All results below come from a machine-learned surrogate that estimates what the named method would give; none is a calculation or measurement. Some random noise has been added.

Question: For the centre in tetragonal SrTiO3 resulting from the capture of one Ni atom in an interstitial position by a vacancy left by a missing Ti atom, what is the defect-pair binding energy (all species neutral, positive for attraction) in ML-predicted HSE06? Answer: 7.3 eV.
The ML-predicted HSE06 value of the defect-pair binding energy (all species neutral, positive for attraction) for a defect pair in zircon, ZrSiO4 with substitutional Ti on the Zr site next to Cd at a site normally held by Zr is 0.6 eV.
Going by ML-predicted HSE06, the pair stabilization energy (energy saved by combining two neutral defects into a neutral complex) for the first-neighbour pair formed by H occupying one S site and Cl occupying one S site in monolayer WS2 should be 1.9 eV.
ML-predicted HSE06 predicts the pair binding strength (energy by which the neutral pair lies below its separate neutral constituents) for Pt substituting for Zr directly beside Ru on the Zr sublattice in zircon, ZrSiO4 to be 1.3 eV.
Method: ML-predicted HSE06; property: pair binding energy; structure: Cu2O containing an interstitial Au atom and one Nb atom in place of a host Cu atom as nearest neighbours (remark: all defects neutral); value: 2.7 eV.
At the ML-predicted HSE06 level, the defect-pair binding energy for monolayer MoS2 with the W adatom sitting right next to the P-on-S substitution (remark: all defects neutral) is 1.10 eV.
Evaluating the defect-pair binding energy for the Se-on-O substitution directly beside Ni substituting for Ge in rutile GeO2 (remark: all defects neutral) with ML-predicted HSE06 gives 1.7 eV.
For the pair stabilization energy (energy saved by combining two neutral defects into a neutral complex) of the Cr_i defect and substitutional Li on the Be site on neighbouring sites in wurtzite BeO, ML-predicted HSE06 yields 8.14 eV.
Entry for Sb substituting for O immediately neighbouring a single B interstitial in La2O3 (P-3m1): ML-predicted HSE06 pair stabilization energy (energy saved by combining two neutral defects into a neutral complex) = 4.5 eV.
ML-predicted HSE06 predicts the defect-defect binding energy for Li substituting for Zr and an extra Pt atom between lattice sites side by side in ZrO2 (remark: all defects neutral) to be 6.7 eV.
For a system consisting of Sc substituting for Ga and the Hf interstitial in adjacent positions in the Ga2O3 lattice, the ML-predicted HSE06 neutral-state binding energy is 0.3 eV.
According to ML-predicted HSE06, the neutral-pair binding energy for Te substituting for Se and an added Pt atom on top of the layer side by side in monolayer WSe2 equals 0.2 eV.
ML-predicted HSE06 neutral binding energy (referenced to the two isolated neutral defects, positive if pairing is favoured) for the Pt interstitial taken up by a single Si vacancy in HfSiO4: about 10.3 eV.
The entry for a defect pair in zinc-blende CdTe with a single F interstitial next to an extra Zr atom between lattice sites (remark: all defects neutral) records the ML-predicted HSE06 pair binding energy as 2.4 eV.
With ML-predicted HSE06, the pairwise binding energy for one Au atom adsorbed on the sheet in the first coordination shell of an adsorbed S atom in monolayer MoTe2 (remark: all defects neutral) is 1.82 eV.
Applied to the first-neighbour pair formed by an interstitial Cu atom and the Au_i defect in TiO2 (I41/amd) (remark: all defects neutral), ML-predicted HSE06 gives the pairwise binding energy as 1.8 eV.
